{"formula": "Hf6Zr26Zn4Co3Au6", "sg": "Cmmm", "xc": "ML-r2SCAN meta-GGA", "ħω_p,min [eV]": 1.50}
{"formula": "Ti4MoSi3", "sg": "I4/mcm", "xc": "ML-r2SCAN meta-GGA", "ħω_p,min [eV]": 2.14}
{"formula": "Sc12V5Te", "sg": "Immm", "xc": "ML-r2SCAN meta-GGA", "ħω_p,min [eV]": 0.88}
{"formula": "Mg3ScGa8", "sg": "R3m", "xc": "ML-r2SCAN meta-GGA", "ħω_p,min [eV]": 5.37}
{"formula": "TaRh14W", "sg": "Cmmm", "xc": "ML-r2SCAN meta-GGA", "ħω_p,min [eV]": 4.53}
{"formula": "CaAgSb2", "sg": "P4/nmm", "xc": "ML-r²SCAN+rVV10", "ħω_p,min [eV]": 3.24}
{"formula": "Ag5USe6", "sg": "C2/m", "xc": "ML-r2SCAN meta-GGA", "ħω_p,min [eV]": 1.13}
{"formula": "Ca3Mg3Si8", "sg": "R-3m", "xc": "ML-r2SCAN meta-GGA", "ħω_p,min [eV]": 1.43}
{"formula": "La9Zn6Ga9Co3Ag4Pt7", "sg": "Cmm2", "xc": "ML-r2SCAN meta-GGA", "ħω_p,min [eV]": 1.48}
{"formula": "YSc5Zn6", "sg": "Cmmm", "xc": "ML-r2SCAN meta-GGA", "ħω_p,min [eV]": 3.64}
{"formula": "Ca3PdPt2Al3", "sg": "P-62m", "xc": "ML-r2SCAN meta-GGA", "ħω_p,min [eV]": 3.81}
{"formula": "La2NiSn3Ge4", "sg": "P-4m2", "xc": "ML-r2SCAN meta-GGA", "ħω_p,min [eV]": 2.30}
{"formula": "V4ZnAu3", "sg": "P4/mmm", "xc": "ML-r2SCAN meta-GGA", "ħω_p,min [eV]": 2.87}
{"formula": "Ca2YMg9", "sg": "R-3m", "xc": "ML-r2SCAN meta-GGA", "ħω_p,min [eV]": 4.02}
{"formula": "Bi3Ru4Mg", "sg": "P4/mmm", "xc": "ML-r2SCAN meta-GGA", "ħω_p,min [eV]": 3.54}
{"formula": "CaSc2Sb", "sg": "Cmcm", "xc": "ML-r2SCAN meta-GGA", "ħω_p,min [eV]": 0.82}
{"formula": "Ca8In35Cu16Sn5", "sg": "Cm", "xc": "ML-r2SCAN meta-GGA", "ħω_p,min [eV]": 2.96}
{"formula": "Ba6PdAgGa2", "sg": "R3", "xc": "ML-r2SCAN meta-GGA", "ħω_p,min [eV]": 1.29}
{"formula": "Ba6AsN2", "sg": "Pnnm", "xc": "ML-r²SCAN+rVV10", "ħω_p,min [eV]": 0.78}
{"formula": "Sc2CoNiOsSi", "sg": "P21/m", "xc": "ML-r2SCAN meta-GGA", "ħω_p,min [eV]": 1.71}
{"formula": "Cu2YGe", "sg": "P4/mmm", "xc": "ML-r2SCAN meta-GGA", "ħω_p,min [eV]": 4.91}
{"formula": "Ti6Al4Ga15Si6", "sg": "P-1", "xc": "ML-r2SCAN meta-GGA", "ħω_p,min [eV]": 2.40}
{"formula": "Sc4NiCu2Ga", "sg": "R-3m", "xc": "ML-r2SCAN meta-GGA", "ħω_p,min [eV]": 4.18}
{"formula": "AgTe2Se", "sg": "I4/mmm", "xc": "ML-r²SCAN+rVV10", "ħω_p,min [eV]": 6.07}
{"formula": "GeAsSe4", "sg": "R3m", "xc": "ML-r²SCAN+rVV10", "ħω_p,min [eV]": 2.12}
{"formula": "Ir2HfAg", "sg": "P63/mmc", "xc": "ML-r2SCAN meta-GGA", "ħω_p,min [eV]": 3.68}
{"formula": "Ni2RuIr3", "sg": "Fddd", "xc": "ML-r2SCAN meta-GGA", "ħω_p,min [eV]": 3.70}
{"formula": "YRuCu2Ga4", "sg": "R-3m", "xc": "ML-r2SCAN meta-GGA", "ħω_p,min [eV]": 2.36}
{"formula": "Sr12Cd10Ag3Sn3", "sg": "Immm", "xc": "ML-r2SCAN meta-GGA", "ħω_p,min [eV]": 1.46}
{"formula": "LaZn2Rh6", "sg": "P6/mmm", "xc": "ML-r2SCAN meta-GGA", "ħω_p,min [eV]": 3.11}
{"formula": "Mg4Pd5Al", "sg": "P4/mmm", "xc": "ML-r2SCAN meta-GGA", "ħω_p,min [eV]": 5.92}